| compound | theory | result |
|---|---|---|
| rhombohedral AgInO2(01-12)/orthorhombic CaH2(001) heterojunction | ML-r2SCAN+rVV10 with HSE06 band edges | Ev(AgInO2) - Ev(CaH2) 0.29 eV |
| cubic LiBr(100)/tetragonal BaTiO3(100) heterojunction, coincidence cell 3 | ML-r2SCAN+rVV10 with HSE06 band edges | Ev(LiBr) - Ev(BaTiO3) 1.10 eV |